Surrogate-model predictions

diamond cubic Si (Fd-3m), Te on Si's site next to interstitial Cr
functional: surrogate HSE
binding energy (positive if they attract) (between neutral defects): 0.75 eV